Surrogate-model predictions

| compound | method | remark | work of separation [J/m²] |
|---|---|---|---|
| R-3 CaSnO3(0001) grown on R-3 ZnPtF6(01-12) | surrogate r2SCAN+rVV10 | - | 0.68 |
| R-3m Pt3Te4(0001) grown on I-42d CuInS2(110) | surrogate r2SCAN+rVV10 | this method failed a lab check: work of separation | 0.39 |
| Im-3m Mo(100) on P63/mmc Ho(0001) | surrogate r2SCAN+rVV10 | - | 3.78 |
| P63/mmc ZrNi3(10-10) on Pm-3m SrMg(100) | surrogate r2SCAN+rVV10 | - | 2.77 |
| P2/c InNbO4(010) grown on Fm-3m K2SnCl6(100) | surrogate r2SCAN+rVV10 | - | 0.4 |
| Pmna PdP2O6(010) grown on Pm-3m CsPbCl3(100) | surrogate r2SCAN+rVV10 | - | 0.36 |
| Mg(0001) on Ca-ended CaZrO3(010) (orthorhombic perovskite structure) | surrogate r2SCAN+rVV10 | this method failed a lab check: a work of adhesion's change between two substrates | 0.93 |
| Pm-3m HoTl(110) grown on I41/amd Mo2N(101) | surrogate r2SCAN+rVV10 | - | 3.46 |
| Pm-3m Rb3AuO(110) grown on Fd-3m La2Hf2O7(110) | surrogate r2SCAN+rVV10 | - | 1 |
| Fddd TiGe2(111) grown on Fm-3m Pb(100) | surrogate r2SCAN+rVV10 | - | 0.99 |
| P63/mmc NiSb(10-11) grown on P4/mmm Ba2Nb5O9(001) | surrogate r2SCAN+rVV10 | - | 1.47 |
| P63/mcm Sc5Ge3(10-10) grown on P4/mmm MnGa(001) | surrogate r2SCAN+rVV10 | - | 3.11 |
| P-3m1 Ag2F(01-11) grown on Cm B4C(010) | surrogate r2SCAN+rVV10 | this method failed a lab check: work of separation | 3.23 |
| P63/mmc Hf2S(0001) grown on P-4m2 AlInP2(112) [zincblende (110)] | surrogate r2SCAN+rVV10 | this method failed a lab check: work of separation | 2.79 |
| interface between Sc(0001) and W-terminated WC(0001) | surrogate r2SCAN+rVV10 | this method has passed no lab check, and failed one on pairs that react | 4.1 |
| R-3 CaSnO3(10-14) grown on Fm-3m Rb2Se(110) | surrogate r2SCAN+rVV10 | - | 0.88 |
| Fm-3m Pd(100) grown on R32 Ni3Se2(11-20) | surrogate r2SCAN+rVV10 | - | 3.17 |
| Pm-3m TiRu(110) grown on P63mc ZnO(0001)A | surrogate r2SCAN+rVV10 | this method failed a lab check: work of separation | 3.12 |
| Pm-3m SrTiO3(100) on P4/nmm BaZrN2(001) | surrogate r2SCAN+rVV10 | - | 1.4 |
| P-3m1 Ta2C(10-10) on I-42m Cu2CdSiTe4(001) | surrogate r2SCAN+rVV10 | this method failed a lab check: work of separation | 2.86 |
| Cmcm VB(111) grown on C2/m Nb2Se(100) | surrogate r2SCAN+rVV10 | - | 2.72 |
| I41/amd Sn(100) grown on P42/ncm AuI(001) | surrogate r2SCAN+rVV10 | this method failed a lab check: work of separation | 0.29 |
| Pm-3m RuAl(100) grown on P4/mmm CoPt(001) | surrogate r2SCAN+rVV10 | - | 4.44 |
| I4/mcm Nb5Si3(110) grown on Fm-3m Ni(100) | surrogate r2SCAN+rVV10 | - | 4.64 |